compound  theory  remark  density [g cm⁻³]
amorphous calcium niobium yttrium oxide (Ca<sub>0.49</sub>Nb<sub>0.43</sub>Y<sub>0.08</sub>O<sub>1.685</sub>)  ML-r²SCAN+rVV10  a learned potential made the glass  4.08
amorphous bismuth lanthanum titanium silicon oxide (Bi<sub>0.6</sub>La<sub>0.18</sub>Ti<sub>0.16</sub>Si<sub>0.06</sub>O<sub>1.61</sub>)  ML-r²SCAN+rVV10  a learned potential made the glass  7.23
amorphous Si62Zr38 oxide  ML-r²SCAN+rVV10  a learned potential made the glass  3.32
amorphous Fe81W11Y8  ML-DFT-r2SCAN  a learned potential made the glass  8.71
amorphous Si-Al-P-O (cation ratio Si:Al:P = 86:10:4)  ML-r²SCAN+rVV10  a learned potential made the glass  2.25
amorphous tantalum titanium zirconium lanthanum oxide (Ta<sub>0.36</sub>Ti<sub>0.25</sub>Zr<sub>0.23</sub>La<sub>0.16</sub>O<sub>2.1</sub>)  ML-r²SCAN+rVV10  a learned potential made the glass  6.30
melt-quenched amorphous (Al2O3)0.29(SiO2)0.452(ZrO2)0.258  ML-r²SCAN+rVV10  a learned potential made the glass  3.30
amorphous silicon yttrium aluminum oxide (Si<sub>0.7</sub>Y<sub>0.21</sub>Al<sub>0.09</sub>O<sub>1.85</sub>)  ML-r²SCAN+rVV10  a learned potential made the glass  2.97
amorphous Te-Sb-P (17 at.% Sb and 13 at.% P, balance Te)  ML-r²SCAN+rVV10  a learned potential made the glass  5.56
amorphous Ba85Y15 oxide  ML-r²SCAN+rVV10  a learned potential made the glass  5.41
amorphous Co-Hf-B-Si (22 at.% Hf, 14 at.% B and 5 at.% Si, balance Co)  ML-DFT-r2SCAN  a learned potential made the glass  10.50
amorphous Sn71Si23W6 oxide  ML-r²SCAN+rVV10  a learned potential made the glass  5.54
amorphous Fe-Au-Y (13 at.% Au and 9 at.% Y, balance Fe)  ML-DFT-r2SCAN  a learned potential made the glass  8.60
amorphous hafnium gallium oxide (Hf<sub>0.58</sub>Ga<sub>0.42</sub>O<sub>1.79</sub>)  ML-r²SCAN+rVV10  a learned potential made the glass  7.87
amorphous Sb25In6Te69  ML-r²SCAN+rVV10  a learned potential made the glass  5.86
amorphous Sn-Ag-Se (20 at.% Ag and 9 at.% Se, balance Sn)  ML-r²SCAN+rVV10  a learned potential made the glass  6.59